In place of calculations or measurements, all entries below give a machine-learned model's estimate of what the named method would yield. Some random noise has been added.

The surrogate HSE06 data give the binding energy of the complex (energy cost of separating the pair) for neutral pair from neutral constituents for interstitial Cr next to interstitial O in zinc-blende SiGe (F-43m, an ordered alloy) as 0.3 eV.
For the binding energy of a single Ni adatom next to an added Nb atom on top of the layer in monolayer MoTe2 (remark: all defects neutral), surrogate HSE06 yields about 1.9 eV.
System: Al (fcc) on Ge(001) with a single Mg atom replacing Ge at the interface (remark: an idealized interface); functional: surrogate r2SCAN; segregation energy per atom (most stable interface position minus a position inside the semiconductor): -1.6 eV.
At the surrogate HSE06 level, the association energy (> 0 is attractive) for neutral defects for the (V_O–O_i) defect complex in rock salt MgO is 10.0 eV.
If you need the binding energy (positive if they attract) (between neutral defects) for a vacancy of Ti next to La on Ti's site in rutile TiO2 (P42/mnm), surrogate HSE06 gives 1.20 eV.
Here the relaxed interfacial work of separation for Pd(111) on OsO2(110) with an amount of H equivalent to 0.60 ML where the two meet (remark: not checked against measurements) is given by surrogate r2SCAN as 0.8 J m-2.
At the surrogate r2SCAN level, the impurity-modified work of separation for Au(111) on TiO2-terminated SrTiO3(001) with 6.6 atoms of O per square nanometre between them (remark: not checked against measurements) is 0.8 J m-2.
The table lists the surrogate r2SCAN interface segregation energy (lowest-energy interface site minus semiconductor bulk site) for the B interstitial at the interface of Ir on Ge(001) (remark: an idealized interface) as -2.93 eV.
The bulk-to-interface transfer energy (dopant energy at the best interface site minus that in the semiconductor) that surrogate r2SCAN assigns to interstitial N at the VGe2/Si(001) interface (remark: an idealized interface) is -2.0 eV.
The table lists the surrogate r2SCAN segregation energy (dopant energy at the best interface site minus that inside the semiconductor) for a single C interstitial at the plane of contact between a-SiO1.22N0.52 and SiGe(001) (remark: an idealized interface; a learned potential made the glass) as about -1.73 eV.
